All results below come from a machine-learned surrogate that estimates what the named method would give; none is a calculation or measurement. Some random noise has been added.

The ML-r²SCAN functional places the relaxed work of adhesion for Re (0001) bonded to rutile-type TiO2 (101) with N at a coverage of 3/4 ML in between (remark: not checked against measurements) at 0.42 J m⁻².
System: the Au (111)/Mo-terminated Mo3Si (001) junction incorporating S at a dose of 7.0e14 cm^-2 (remark: not checked against measurements); functional: ML-r²SCAN; relaxed work of separation (impurity left on the energetically preferred surface): about 0.4 J m⁻².
The value we adopt for the ML-r²SCAN relaxed interfacial work of separation of Mg (0001) bonded to B-terminated VB2 (0001) with 5.0 atoms/nm² of C in between (remark: not checked against measurements) is 1.96 J m⁻².
For the Al3Sc (111)-on-IrO2 (110) interface carrying Zr at 6.7 atoms per nm² (remark: not checked against measurements), we find the ML-r²SCAN interfacial work of separation to be about 1.63 J m⁻².
Estimated relaxed separation work (lower of the values for leaving the impurity on the film or on the substrate) for In (101) on NbSi2 (0001) with 10.1 atoms of O per square nanometre between them (remark: this method has passed no lab check, and failed one on pairs that react) (ML-r²SCAN+rVV10): 0.94 J m⁻².
